These calculated values have been blurred a little, so none is exact

Formula; Symmetry; System; Functional; 0/-1 thermodynamic level below the CBM [eV]
α-Al2O3; R-3c; Zr on Al's site next to Zr on Al's site; approximate HSE06; 1.35